README: all listed values are machine-learned estimates of what the stated method would give and should not be cited as calculations or measurements. Some random noise has been added.

Applied to an interface holding nitrogen at 7.2 atoms per nm² between Y (0001) and anti-CdI2-type Ta2C (01-11) (remark: this method has passed no lab check, and failed one on pairs that react), estimated r²SCAN+rVV10 gives the relaxed work of separation (impurity left on the energetically preferred surface) as 2.62 J/m².
With exchange and correlation described by estimated r2SCAN, the interface segregation energy (lowest-energy interface site minus semiconductor bulk site) for an extra boron atom between lattice sites at the Ge (111) face beneath a layer of Nb5Si3 (remark: an idealized interface) is about -2.20 eV.
In estimated r²SCAN+rVV10, the relaxed work of separation (impurity left on the energetically preferred surface) associated with the interface between Ir (111) and M′-fergusonite-type YTaO4 (010) containing an amount of aluminum equivalent to 1/2 ML (remark: this method failed a lab check: a work of adhesion's change between two substrates) is 1.4 J/m².
If you need the association energy for neutral pair from neutral constituents (positive if bound) for interstitial N next to interstitial Ru in diamond-cubic Ge (Fd-3m), estimated HSE06 gives 2.07 eV.
Checked the estimated r2SCAN dopant segregation energy (positive if the dopant prefers the semiconductor interior to every interface site) for Zr3In on Si (001) with the carbon interstitial at the interface (remark: an idealized interface) and got -3.3 eV.
Based on estimated r2SCAN, the relaxed work of separation (impurity left on the energetically preferred surface) for an interface holding nitrogen at a dose of 2.9e14 cm^-2 between Mo (110) and TaN-terminated ε-Fe2N-type Ta2N (11-21) (remark: not checked against measurements) is estimated at 3.5 J/m².
Note on the Fe (110)/rock salt-type TiN (001) boundary decorated with 11.2 atoms/nm² of oxygen (remark: this method has passed no lab check, and failed one on pairs that react): work of separation (relaxed, with the impurity staying on whichever surface gives the lower energy) with estimated r²SCAN+rVV10 is 2.1 J/m².
